Machine-learning estimates, not calculations

4H-SiC (P63mc), N on Si's site next to interstitial F
functional: ML-estimated HSE06
binding energy Eb (> 0 is attractive) for Fermi energy at mid-gap: 1.57 eV

diamond cubic Si (Fd-3m), interstitial O next to interstitial O
functional: estimated HSE06
binding energy Eb (> 0 is attractive) for O_i[0] + O_i[0] → (O_i-O_i)[0]: 0.64 eV